# Surrogate-model predictions for known or invented materials (not calculations)

We ran ML-r2SCAN+rVV10 with HSE06 band edges on ZrPtGe(001) on top of SnO2(100) (remark: this method failed a lab check) and found that its electron Schottky barrier is -0.44 eV. We ran ML-r2SCAN+rVV10 with HSE06 band edges on TaAs(001) on top of Rh2O3(100) (remark: this method failed a lab check) and found that its electron Schottky barrier is 0.90 eV.